ML estimates for real and hypothetical materials:

Calculations on Si–Al–O–N glass (26.4 at.% Si, 13.6 at.% Al, 33.6 at.% O and 26.4 at.% N) with ML-r²SCAN with HSE06's shift (remark: a learned potential made the glass; this method failed a lab check) yield a predicted Tauc optical gap of 5.26 eV.

With ML-r²SCAN with HSE06's shift, we obtain for AgSbS glass (atomic ratio Ag:Sb:S = 17:41:42) (remark: a learned potential made the glass; this method failed a lab check) a predicted Tauc optical gap of 0.81 eV.